ML-DFT (r2SCAN) predicts that TiSr3N6 [P63/mcm] has a predicted band gap of 0.0 eV. ML-r2SCAN+U gives Ba₃Cu₂O₅ [P4/mmm, #123] a predicted band gap of 0.8 eV. ML-DFT (r2SCAN) gives Al₂OsSnVZn [Pccm, #49] a predicted band gap of 0.0 eV. ML-DFT (r2SCAN) gives Al9Ga3Co4Ru4 [P-6m2] a predicted band gap of 0.0 eV. ML-r2SCAN+rVV10 predicts that CoTe₅ [Cmcm, #63] has a predicted band gap of 0.0 eV. ML-r2SCAN+rVV10 gives CsI₂Tl [R3̄m, #166] a predicted band gap of 3.4 eV. ML-r2SCAN+rVV10 predicts that Co₃PdSn₄ [P6̄m2, #187] has a predicted band gap of 0.0 eV. ML-DFT (r2SCAN) gives CaMn₂Sn₂ [P4/nmm, #129] a predicted band gap of 0.0 eV.